Machine-learning estimates, not calculations

Task: estimate the surrogate r2SCAN+rVV10 result for GaPO4(10-12) [P3121]/NaH(100) [Fm-3m].
Answer: work of separation 1.17 J m-2

Q: What does surrogate r2SCAN+rVV10 give for NbP(103) [I41md]/HfTe2(0001) [P-3m1]?
A: The work of separation is 0.44 J m-2.

Q: What does surrogate r2SCAN+rVV10 give for Nb5Si3(100) [I4/mcm]/LuIr2(100) [Fd-3m]?
A: The work of separation is 4.72 J m-2.

Q: What does surrogate r2SCAN+rVV10 give for C2/m Pt3Si(10-1) on Pnma CaTiO3(001) (remark: this method failed a lab check: work of separation)?
A: The work of separation is 1.59 J m-2.

Q: What does surrogate r2SCAN+rVV10 give for HfGe2(001) [Cmcm]/TaN(10-11) [P-6m2]?
A: The work of separation is 3.45 J m-2.

Task: estimate the surrogate r2SCAN+rVV10 result for Nb2B3(111) [Cmcm]/W(100) [Im-3m].
Answer: work of separation 5.07 J m-2

Q: What does surrogate r2SCAN+rVV10 give for CoPt(001) [P4/mmm]/LaOS(110) [Cmce] (remark: this method failed a lab check: work of separation)?
A: The work of separation is 1.62 J m-2.

Q: What does surrogate r2SCAN+rVV10 give for LiGa(100) [Fd-3m]/WSi2(101) [I4/mmm]?
A: The work of separation is 1.95 J m-2.

Q: What does surrogate r2SCAN+rVV10 give for Al3Sc(111) bonded to C(001) (diamond type) (remark: this method failed its lab check)?
A: The work of separation is 2.88 J m-2.

Q: What does surrogate r2SCAN+rVV10 give for CdS(111)A [F-43m]/CaAgP(10-10) [P-62m]?
A: The work of separation is 1.52 J m-2.

Q: What does surrogate r2SCAN+rVV10 give for LaRhO3(001) [Pnma]/Cu3VSe4(110) [P-43m]?
A: The work of separation is 1.27 J m-2.

Q: What does surrogate r2SCAN+rVV10 give for BaAgSb(10-10) [P63/mmc]/Mg2V2O7(001) [P-1]?
A: The work of separation is 0.67 J m-2.